{"formula": "rhodium(001)/lithium gallate (010) interface", "xc": "ML-r²SCAN+rVV10 with HSE06 band edges", "electron barrier [eV]": 1.86}